Estimates, from a fitted model

# ML-estimated band gap [eV]; ML-estimated Debye temperature [kelvin]; ML-estimated formation energy [eV/atom]; ML-estimated highest Γ-point phonon frequency [wavenumbers]
Dy1 In1 Se3 1.57 190 -1.36 224
SnS0.93Se0.07 1.09 220 -0.51 276
Sn0.7Mn0.3O2 2.45 570 -1.90 756
CaCr0.2Fe3P2.8O13 2.40 570 -2.37 1134
Mo0.54Te0.46S0.62Se1.38 1.12 180 -0.35 418
Li1.7Al2Cu0.3GeSe6 2.41 250 -0.94 435
H1 Rb1 Se1 3.63 150 -0.81 2240
Ag2 In2 O1 S3 1.87 200 -0.68 529
Br2 Cl4 Cs2 Zr1 4.05 150 -2.20 316
Ba3 Bi1 F3 O3 3.50 240 -3.07 554
Li9 P5 Si1 Sr1 2.16 500 -0.85 534
Cd1 H4 Se6 Zr4 1.30 270 -1.10 945
Pb0.9562Sn0.0398S0.976I0.028 0.61 190 -0.50 104
Nd6Ti6Mo2O25 2.55 470 -3.35 830
Sm0.42Tb1.58S3 2.22 290 -2.35 339
Rb2Hf0.2Sn0.8I6 1.38 100 -1.07 180